Estimated by a model fitted to DFT

Crystal & Space group & Case & Theory & Remark & Result \\
\hline
monoclinic HfO2 & P21/c & first-neighbour pair formed by La at a site normally held by Hf and the V_Hf defect & ML-estimated HSE06 & shallow levels aren't counted & 0/-1 ionization level above the VBM 1.12 eV \\
4H-SiC & - & Si substituting for C paired with a Mn interstitial & ML-HSE06 & shallow levels aren't counted & ε(+2/+1) − E_V 1.31 eV \\
θ-Al2O3 & - & nearest-neighbor pair of N substituting for O and C in place of one O atom & surrogate HSE06 & - & binding energy with the Fermi level at mid-gap 1.42 eV \\
α-quartz SiO2 & - & 1NN complex of the V_Si defect with the Cu interstitial & surrogate HSE06 & - & energy released by the reaction v_Si(-3) + Cu_i(+1) → v_Si–Cu_i(-2) 5.61 eV \\
silicon & - & single Na interstitial as a nearest neighbour of the C interstitial & ML-HSE06 & - & pair binding energy (C_i(-1) + Na_i(+1) → C_i–Na_i(0)) 1.07 eV \\
wurtzite GaN & P63mc & nearest-neighbor pair of phosphorus in place of one nitrogen atom and substitutional sodium on the gallium sublattice & ML-estimated HSE06 & shallow levels aren't counted & ε(0/-1) − E_V 1.18 eV \\